These calculated values have been blurred a little, so none is exact

- HfO2 in Pca21, La on Hf's site next to N on O's site: approximate HSE06 (remark: La_Hf–N_O(+4) has rearranged away from the named sites; La_Hf–N_O(+4) may not be converged; the host may rearrange around N_O(+5); N_O(+5) may not be converged) binding energy (positive if they attract) (La_Hf(-1) + N_O(+5) → La_Hf–N_O(+4)) 1.83 eV